Estimates for ideal, clean interfaces

Task: estimate the ML-predicted r2SCAN+rVV10 result for the cubic YZn(110)/cubic CsBr(100) interface (remark: this method failed a lab check: work of separation).
Answer: work of separation 0.5 J/m²

Task: estimate the ML-predicted r2SCAN+rVV10 result for the monoclinic ZrTe$_{3}$(10-1)/rhombohedral perovskite LaCuO$_{3}$(11-20) interface.
Answer: work of separation 1.47 J/m²

Q: What does ML-predicted r2SCAN+rVV10 give for the tetragonal Ni$_{2}$B(110)/hexagonal Ta$_{2}$GaC(0001) interface?
A: The work of separation is 5.27 J/m².

Task: estimate the ML-predicted r2SCAN+rVV10 result for the α-W(100)/B2 HoHg(111) interface.
Answer: work of separation 3.47 J/m²